# Properties predicted by machine learning for known or invented materials (not calculations)

* amorphous Si52Au48 oxide: ML-r2SCAN+rVV10 (remark: a learned potential made the glass) tensile modulus 56 GPa
* melt-quenched amorphous Zr77H23 (ρ = 2.236 g/cm³): ML-r2SCAN+rVV10 (remark: a learned potential made the glass) tensile modulus 82 GPa
* melt-quenched amorphous Ge29Sb16Se55: ML-r2SCAN+rVV10 (remark: a learned potential made the glass) tensile modulus 22.7 GPa
* melt-quenched amorphous 56Nb2O5·44La2O3: ML-r2SCAN+rVV10 (remark: a learned potential made the glass) tensile modulus 75 GPa
* amorphous Fe73P23Si4: ML-DFT-r2SCAN (remark: a learned potential made the glass; the modulus is about 15% above a fully relaxed glass's) tensile modulus 154 GPa
* a-Ni64Ta5B31: ML-DFT-r2SCAN (remark: a learned potential made the glass; the modulus is about 15% above a fully relaxed glass's) tensile modulus 165 GPa
* melt-quenched amorphous 55CaO·45HfO2: ML-r2SCAN+rVV10 (remark: a learned potential made the glass) tensile modulus 98 GPa
* amorphous B34Fe38P28: ML-DFT-r2SCAN (remark: a learned potential made the glass; the modulus is about 15% above a fully relaxed glass's) tensile modulus 180 GPa
* amorphous Al45La28Zr27 oxide: ML-r2SCAN+rVV10 (remark: a learned potential made the glass) tensile modulus 112 GPa
* melt-quenched amorphous 55TiO2·17Y2O3·28.1HfO2: ML-r2SCAN+rVV10 (remark: a learned potential made the glass) tensile modulus 127 GPa
* melt-quenched amorphous Fe51Si12B37: ML-DFT-r2SCAN (remark: a learned potential made the glass; the modulus is about 15% above a fully relaxed glass's) tensile modulus 219 GPa
* melt-quenched amorphous 62.7SiO2·20.9Al2O3·9.8La2O3·6.5TiO2: ML-r2SCAN+rVV10 (remark: a learned potential made the glass) tensile modulus 82 GPa
* amorphous N80Si14P6: ML-DFT-r2SCAN (remark: a learned potential made the glass; the modulus is about 15% above a fully relaxed glass's) tensile modulus 76 GPa
* melt-quenched amorphous 41Bi2O3·37Ga2O3·13Al2O3·9Nb2O5: ML-r2SCAN+rVV10 (remark: a learned potential made the glass) tensile modulus 67 GPa
* melt-quenched amorphous Ge23Te25Se52: ML-r2SCAN+rVV10 (remark: a learned potential made the glass) tensile modulus 15.4 GPa
* a-Zr65Cu17B18: ML-DFT-r2SCAN (remark: a learned potential made the glass; the modulus is about 15% above a fully relaxed glass's) tensile modulus 87 GPa
* amorphous B61Ni39 oxide: ML-r2SCAN+rVV10 (remark: a learned potential made the glass) tensile modulus 60 GPa
* melt-quenched amorphous 49.4TiO2·38.2ZrO2·12.4Bi2O3: ML-r2SCAN+rVV10 (remark: a learned potential made the glass) tensile modulus 106 GPa
* amorphous Sb24As25Se51: ML-r2SCAN+rVV10 (remark: a learned potential made the glass) tensile modulus 18.4 GPa
* melt-quenched amorphous Ba0.37Nb0.33Zr0.3O1.328N0.311: ML-r2SCAN+rVV10 (remark: a learned potential made the glass) tensile modulus 70 GPa
* melt-quenched amorphous 95.8HfO2·4.2Lu2O3: ML-r2SCAN+rVV10 (remark: a learned potential made the glass) tensile modulus 149 GPa
* melt-quenched amorphous 27.7Al2O3·40.5GeO2·24.3ZnO·7.4Ga2O3: ML-r2SCAN+rVV10 (remark: a learned potential made the glass) tensile modulus 107 GPa
* amorphous Zn77Ge15Si8 oxide: ML-r2SCAN+rVV10 (remark: a learned potential made the glass) tensile modulus 85 GPa
* melt-quenched amorphous 60WO3·40ZrO2: ML-r2SCAN+rVV10 (remark: a learned potential made the glass) tensile modulus 54 GPa